Approximate values: calculated results with some random noise added.

We consider a Ca substitutional on Hf complexed with a Ta substitutional on Hf in monoclinic HfO2 (remark: the host may rearrange around Ca_Hf–Ta_Hf(+1); the host may rearrange around Ca_Hf(0)), for which the approximate HSE binding energy of the complex (isolated defects minus complex) for Fermi level at the host's own trapped hole's level is -0.1 eV.
Method: approximate HSE; property: binding energy of the complex (isolated defects minus complex) for Si_{La}⁺¹ + Si_{La}⁺¹ -> (Si_{La}-Si_{La})⁺²; structure: a Si substitutional on La complexed with a Si substitutional on La in hexagonal La2O3; value: -0.50 eV.
The binding energy of the complex (isolated defects minus complex) for Mg_{Al}⁻¹ + N_{O}⁺³ -> (Mg_{Al}-N_{O})⁺² for Mg on Al's site next to N on O's site in rhombohedral LaAlO3 (R-3c), according to approximate PBE0, is 0.28 eV.
The binding energy of the complex (isolated defects minus complex) for La_{Hf}⁰ + La_{Hf}⁰ -> (La_{Hf}-La_{Hf})⁰ obtained with approximate PBE0 for La on Hf's site next to La on Hf's site in HfSiO4 (I41/amd) is -0.2 eV.
